compound & symmetry & theory & direct absorption at 589 nm [per μm] \\
\hline
Ga$_{2}$Mg$_{2}$Ca$_{5}$S$_{6}$O$_{4}$ & P$\bar{1}$, triclinic & ML-r2SCAN shifted to the HSE06 gap+SOC & 0.0 \\
Hg4SrAs2I4 & P21 & ML-r2SCAN+rVV10 shifted to the HSE06 gap & 0.7 \\
TlBr$_{3}$ & Cmcm, orthorhombic & ML-r2SCAN+rVV10 shifted to the HSE06 gap & 0.4 \\
K$_{5}$Ga$_{3}$Sn$_{5}$Ge$_{4}$Pt & I4mm, tetragonal & ML-r2SCAN+rVV10 shifted to the HSE06 gap & 43.4 \\
CrMoSO8 & P213 & ML-r2SCAN+rVV10 shifted to the HSE06 gap & 0.0 \\
AcLaNa$_{2}$O$_{4}$ & P2/m, monoclinic & ML-r2SCAN shifted to the HSE06 gap & 0.0 \\
Cs3SbH2 & Pnma & ML-r2SCAN shifted to the HSE06 gap & 0.0 \\
BaF$_{4}$ & P$\bar{1}$, triclinic & ML-r2SCAN+rVV10 shifted to the HSE06 gap & 0.0 \\